Approximate values from a learned model for possibly hypothetical materials:

We ran ML-DFT-r2SCAN on Ge2 La2 Sn1 [C2/m, No. 12] and found that its sunlight absorbed by an opaque piece is 46.5 %.
We ran ML-r2SCAN + SOC on BaNdAgS3 [Cmcm] (remark: 4f levels left out) and found that its r2SCAN gap with the coupling is 1.98 eV.